Machine-learning estimates, not calculations

Formula  Space group  System  Method  Remark  Result
litharge-type SnO  -  nearest-neighbor pair of a manganese atom occupying a tin site and a K_Sn substitution  ML-estimated HSE06  -  binding energy (Fermi level at mid-gap) 0.35 eV
2H-WS2  P63/mmc  single As atom replacing S adjacent to O at a site normally held by S  surrogate HSE06  -  neutral binding energy 0.03 eV
zinc-blende GaAs  -  substitutional Re on the Ga sublattice beside Li substituting for Ga  ML-estimated HSE06  -  binding energy (positive if they attract) (Fermi level at the valence band's top) 0.8 eV
zinc-blende BAs  -  N on As's site next to a vacancy of B  surrogate HSE06  shallow levels aren't counted  position of the -1/-2 level above the VBM 1.05 eV
α-Al2O3  -  beryllium substituting for aluminum paired with a Li_Al substitution  ML-HSE06  -  complex binding energy for total charge +2 0.53 eV
bixbyite In2O3  Ia-3  nearest-neighbour configuration of one As atom in place of a host O atom and As at a site normally held by O  surrogate HSE06  shallow levels aren't counted  transition level for +8/+4 relative to the VBM 0.22 eV
monoclinic ZrO2  -  single Ni interstitial next to a single Be interstitial  surrogate HSE06  -  binding energy (positive if they attract) (Be_i(-1) + Ni_i(-1) → Be_i–Ni_i(-2)) 0.69 eV
zinc-blende InP  F-43m  complex of substitutional fluorine on the phosphorus sublattice and oxygen in place of one phosphorus atom  ML-predicted HSE06  -  binding energy (positive if they attract) (between neutral defects) 0.73 eV